Estimated by a model fitted to DFT

| compound | symmetry | case | functional | result |
|---|---|---|---|---|
| wurtzite AlN | P63mc | Sn on Al's site next to a vacancy of N | estimated HSE06 | fixed-charge binding energy (q = +2) 0.47 eV |
| Hf0.5Zr0.5O2 in hafnia's polar orthorhombic form, with Hf and Zr in alternate (001) planes | - | single Sb atom replacing Zr next to Y substituting for Zr | surrogate HSE06 | binding energy for E_F pinned at the host's own trapped hole's level 0.04 eV |
| cassiterite (SnO2) | - | Ta substituting for Sn with the K-on-Sn substitution as its nearest neighbour | ML-predicted HSE06 | binding energy of the pair in charge state -1 1.41 eV |
| alpha-GaN | - | S on N's site next to interstitial Fe | ML-predicted HSE06 | binding energy (positive if they attract) (S_N(+1) + Fe_i(0) → S_N–Fe_i(+1)) 0.03 eV |
| 3C-SiC | - | complex of Bi in place of one C atom and interstitial Ni | ML-HSE06 | binding energy of the complex formed via Bi_C(+1) + Ni_i(+1) → Bi_C–Ni_i(+2) -0.14 eV |
| zinc-blende GaAs | F-43m | Si on As's site next to Y on Ga's site | surrogate HSE06 | fixed-charge binding energy for Si_As(-1) + Y_Ga(0) + h⁺ → Si_As–Y_Ga(0) 0.13 eV |
| 2H-MoS2 | P63/mmc | N_S-Cu_i pair | ML-predicted HSE06 | equilibrium binding energy at the valence band's top 0.89 eV |
| α-quartz SiO2 | - | Sn occupying one Si site and one Fe atom in an interstitial position side by side | surrogate HSE06 | binding energy (attraction positive) for Sn_Si(-1) + Fe_i(0) → Sn_Si–Fe_i(-1) 0.7 eV |